{"formula": "O4MnGa3", "sg": "P4/mmm", "case": "(111) surface", "xc": "ML-DFT (r2SCAN)", "work function [eV]": 4.1}
{"formula": "Ba3P6Se6N8", "sg": "P-3", "case": "(0001) surface, from the bulk band edges", "xc": "ML-DFT (r2SCAN)", "ionization energy [eV]": 4.8}
{"formula": "Bi2In2Ho5", "sg": "Cmce", "xc": "ML-r2SCAN+rVV10", "formation energy [eV per atom]": -0.8}
{"formula": "Cu2Fe3Y6Na3S12", "sg": "I-4m2", "xc": "ML-hybrid DFT (HSE06)", "predicted band gap [eV]": 0.2}
{"formula": "LaInO3(100) with a Mo(110) overlayer", "xc": "ML-r2SCAN+rVV10", "remark": "this method failed a lab check", "work of separation [J/m²]": 2.7}
{"formula": "Al0.0625Ga0.9375As0.1875Sb0.8125/In0.125Al0.3125Ga0.5625Sb heterojunction, pseudomorphic on GaSb(001)", "xc": "ML-HSE06 + SOC", "remark": "this method failed a lab check", "hole barrier from the first layer into the second [eV]": 0.0}
{"formula": "amorphous HfSrTiOx (Hf:Sr:Ti = 64:24:12)", "xc": "ML-r2SCAN with HSE06's shift", "remark": "a learned potential made the glass; this method failed a lab check", "predicted Tauc gap [eV]": 4.6}
{"formula": "crystalline Cd3Pd on amorphous Al2O3 with 7 O/nm² between them", "xc": "ML-DFT (r2SCAN)", "remark": "a learned potential made the glass; this method failed a lab check", "effective work function [eV]": 5.7}
{"formula": "C5H5CdCl3N4", "sg": "P-1", "xc": "ML-r2SCAN+rVV10", "bulk modulus [GPa]": 18}
{"formula": "Ba4N2ICl", "sg": "R-3m", "xc": "ML-r2SCAN+rVV10", "predicted band gap [eV]": 1.2}
{"formula": "film of MoP2(111) on polar orthorhombic ZrO2(100)", "xc": "ML-r2SCAN+rVV10 with HSE06 band edges", "remark": "this method failed a lab check", "electron barrier [eV]": 1.4}
{"formula": "PbGe3Se4", "sg": "Pmc21", "case": "antisite Ge on the Se sublattice", "xc": "ML-r2SCAN+rVV10 with HSE06 band edges", "remark": "further charges may be stable", "transition level above valence band (+1/0) [eV]": 0.4}